Dy$_2$CaTa$_2$WN$_6$ [Cmcm], (151) surface plane by ML-r2SCAN -> E$_{vac}$ − E$_F$ 3.00 eV
LiFeCo$_4$Rh$_4$S$_{14}$ [Imm2], point defect V$_{\mathrm{Rh}}$[0], rhodium chemical potential at its upper limit by ML-r2SCAN -> E$_f$ 3.07 eV
Ni-Cu-C glass (24 at.% Cu and 12 at.% C, balance Ni) by ML-r2SCAN (remark: a learned potential made the glass) -> ΔE$_f$ 0.17 eV per atom
VPo2S [Cmcm] by ML-r2SCAN -> shear modulus 13.7 GPa